ML-r2SCAN+rVV10 gives the (012) surface of Ge2TeSe in Pm a surface energy γ of 0.36 J/m^2.
ML-r2SCAN+rVV10 predicts that the (100) surface plane of monoclinic MnCuO<sub>4</sub> in P2/m, No. 10 has a surface energy γ of 0.61 J/m^2.
ML-r2SCAN+rVV10 gives the (110) surface plane of orthorhombic TlCsBr<sub>4</sub> in P2<sub>1</sub>2<sub>1</sub>2<sub>1</sub>, No. 19 a surface energy γ of 0.17 J/m^2.
ML-r2SCAN gives the (0001) surface plane of rhombohedral NaPO<sub>3</sub>NH<sub>3</sub> in R3, No. 146 a surface energy γ of 0.34 J/m^2.
ML-r2SCAN+rVV10 predicts that the (0001) surface plane of rhombohedral LaMg<sub>3</sub> in R-3m, No. 166 has a surface energy γ of 0.90 J/m^2.
ML-r2SCAN+rVV10 predicts that the (112) surface plane of tetragonal Sr<sub>5</sub>GeHf<sub>4</sub>O<sub>14</sub> in P4/m, No. 83 has a surface energy γ of 1.38 J/m^2.
ML-r2SCAN gives the (100) surface plane of monoclinic Ba<sub>3</sub>PTe in P2<sub>1</sub>/m, No. 11 a surface energy γ of 0.36 J/m^2.
ML-r2SCAN gives the (010) surface plane of orthorhombic SnCa<sub>2</sub>O<sub>4</sub> in Pmc2<sub>1</sub>, No. 26 a surface energy γ of 1.24 J/m^2.
ML-r2SCAN+rVV10 gives the (001) surface plane of monoclinic GdLi<sub>3</sub>Br<sub>6</sub> in C2, No. 5 a surface energy γ of 0.20 J/m^2.
ML-r2SCAN predicts that the (110) surface plane of orthorhombic Er<sub>2</sub>Y<sub>5</sub>Sm<sub>3</sub>Se<sub>5</sub>S<sub>10</sub> in Pna2<sub>1</sub>, No. 33 has a surface energy γ of 0.77 J/m^2.
ML-r2SCAN+rVV10 gives the (101) surface of ScSiBi4 in Cmcm a surface energy γ of 0.45 J/m^2.
ML-r2SCAN gives the (010) surface plane of orthorhombic Al<sub>2</sub>Lu<sub>2</sub>SrO<sub>7</sub> in Cmcm, No. 63 a surface energy γ of 1.33 J/m^2.